formula & space group & theory & remark & result \\
\hline
tetragonal Mo1 Ti5 Zn2 & I4/mmm & ML-r2SCAN meta-GGA & - & predicted energy band gap 0.00 eV \\
monoclinic As1 Mn1 S4 & C2/m & ML-r2SCAN meta-GGA & - & ρ(300 K) 81 μΩ cm \\
NaCl(100)/CrSb(10-10) interface & - & ML-r2SCAN+rVV10 & this method failed a lab check & interfacial work of separation 0.21 J/m2 \\
tetragonal Bi1 Na1 O1 S1 & P4/nmm & ML-r2SCAN meta-GGA & - & predicted energy band gap 1.53 eV \\